Estimated by a model fitted to DFT

We ran ML-predicted r2SCAN+rVV10 on P4<sub>2</sub>/mnm MoO<sub>2</sub>(100) grown on Fddd RuAl<sub>2</sub>(101) (remark: this method failed a lab check: work of separation) and found that its interfacial work of separation is 2.2 J m⁻². We ran ML-predicted r2SCAN+rVV10 on Cmcm TaB(111) on P-6m2 MoP(0001) and found that its interfacial work of separation is 5.7 J m⁻². When Fm-3m Pt(111) grown on Fm-3m Ac(100) is calculated with ML-predicted r2SCAN+rVV10, the interfacial work of separation is 4.1 J m⁻². We ran ML-predicted r2SCAN+rVV10 on P6<sub>3</sub>/mmc Ti<sub>2</sub>GaN(10-11) grown on I4<sub>1</sub>/amd Sn(101) and found that its interfacial work of separation is 2 J m⁻². When a Ba(110)/rock salt-structured VN(001) stack is calculated with ML-predicted r2SCAN+rVV10 (remark: this method has passed no lab check, and failed one on pairs that react), the interfacial work of separation is 1.3 J m⁻². We ran ML-predicted r2SCAN+rVV10 on Pm-3m AuZn(110) grown on P6<sub>3</sub>/mmc TiSe(10-10) and found that its interfacial work of separation is 1 J m⁻². We ran ML-predicted r2SCAN+rVV10 on a Ta(110)/N-terminated antiperovskite-structured Ti<sub>3</sub>AlN(001) stack (remark: this method has passed no lab check, and failed one on pairs that react) and found that its interfacial work of separation is 3.8 J m⁻². When Pnma NiGe(101) on I4/mmm Ca4P2O(101) is calculated with ML-predicted r2SCAN+rVV10 (remark: this method failed a lab check: work of separation), the interfacial work of separation is 1.5 J m⁻². We ran ML-predicted r2SCAN+rVV10 on Pm-3m TbMg(110) on P21/c LaTaO4(100) (remark: this method failed a lab check: work of separation) and found that its interfacial work of separation is 1.4 J m⁻². We ran ML-predicted r2SCAN+rVV10 on a Sr(001)/cubic perovskite-structured SrMoO<sub>3</sub>(110) stack (remark: this method has passed no lab check, and failed one on pairs that react) and found that its interfacial work of separation is 1.4 J m⁻². We ran ML-predicted r2SCAN+rVV10 on Pm-3m TmIn3(110) on P6422 TaSi2(10-10) and found that its interfacial work of separation is 2.8 J m⁻². When Pm-3m SrTl(110) grown on I-4 BAsO<sub>4</sub>(100) is calculated with ML-predicted r2SCAN+rVV10 (remark: this method failed a lab check: work of separation), the interfacial work of separation is 1 J m⁻². When P-3m1 Ni<sub>2</sub>In<sub>3</sub>(10-10) grown on P4<sub>2</sub>/nmc Nb<sub>4</sub>O<sub>5</sub>(101) is calculated with ML-predicted r2SCAN+rVV10, the interfacial work of separation is 2 J m⁻². When Fm-3m Co(110) on I4/mcm Fe2B(101) is calculated with ML-predicted r2SCAN+rVV10, the interfacial work of separation is 4.1 J m⁻². We ran ML-predicted r2SCAN+rVV10 on R-3 Pd20Te7(01-12) on I4/mcm Ta2B(101) and found that its interfacial work of separation is 4 J m⁻². We ran ML-predicted r2SCAN+rVV10 on P6<sub>3</sub>/mmc Os(10-10) grown on Pm-3m TbMg(100) and found that its interfacial work of separation is 4 J m⁻². When P6/mmm TiB<sub>2</sub>(10-12) grown on I-42d AgGaTe<sub>2</sub>(110) is calculated with ML-predicted r2SCAN+rVV10 (remark: this method failed a lab check: work of separation), the interfacial work of separation is 2 J m⁻². When P4<sub>2</sub>/nmc HfO<sub>2</sub>(100) grown on R-3c Ga<sub>2</sub>O<sub>3</sub>(01-12) is calculated with ML-predicted r2SCAN+rVV10, the interfacial work of separation is 2.1 J m⁻². When R-3m NiBr<sub>2</sub>(0001) grown on P3<sub>1</sub>21 AlPO<sub>4</sub>(0001) is calculated with ML-predicted r2SCAN+rVV10, the interfacial work of separation is 0.2 J m⁻². When P63/m Si3N4(10-10) on R-3 BaSnF6(10-10) is calculated with ML-predicted r2SCAN+rVV10, the interfacial work of separation is 0.9 J m⁻². When P63/mmc Hf2S(0001) on Fm-3m K2PdCl6(111) is calculated with ML-predicted r2SCAN+rVV10 (remark: this method failed a lab check: work of separation), the interfacial work of separation is 3.3 J m⁻². We ran ML-predicted r2SCAN+rVV10 on Pm-3m Ti<sub>3</sub>InN(111) grown on R-3m Ba<sub>3</sub>Nb<sub>2</sub>O<sub>8</sub>(0001) (remark: this method failed a lab check: work of separation) and found that its interfacial work of separation is 1.1 J m⁻². We ran ML-predicted r2SCAN+rVV10 on P6<sub>3</sub>/mmc Zn(0001) grown on P6<sub>3</sub>/mmc Mo<sub>2</sub>GaC(10-10) and found that its interfacial work of separation is 1.8 J m⁻². We ran ML-predicted r2SCAN+rVV10 on P63/mmc Zr2InN(10-10) on Pnma SrIn2O4(101) (remark: this method failed a lab check: work of separation) and found that its interfacial work of separation is 2.4 J m⁻².